According to ML-r2SCAN meta-GGA, Th$_4$NpS$_{10}$ [I4/m] has a valence-band hole effective mass of 2.1 m₀.

According to ML-r2SCAN meta-GGA, Rb$_3$H$_6$TeO$_6$Cl$_3$ [R$\bar{3}$c] has a shear modulus μ of 8 GPa.

At the ML-r2SCAN meta-GGA level, H in Mo at 550 K shows a free energy of solute segregation to grain boundaries of -0.9 eV.

At the ML-r2SCAN with HSE06's shift level, glassy Ti$_{57}$Te$_{43}$ (remark: a learned potential made the glass; this method failed a lab check) shows an estimated optical band gap (Tauc) of 2.1 eV.

According to ML-r2SCAN+rVV10, CdSi$_5$B$_{30}$As$_4$P$_3$ [P$\bar{1}$] has a valence-band hole effective mass of 0.9 m₀.

According to ML-r2SCAN meta-GGA, HfCo$_2$Si$_2$ [I4/mmm] has an electrical resistivity at 300 K of 12 μΩ-cm.

According to ML-r2SCAN+rVV10, BiGaHf$_2$Ti$_4$O$_{16}$ [P2/c] has a formation energy of -3.0 eV per atom.

At the ML-r2SCAN+rVV10 level, Cs3InSe3 [C2/m] shows an electron effective mass of 0.3 m₀.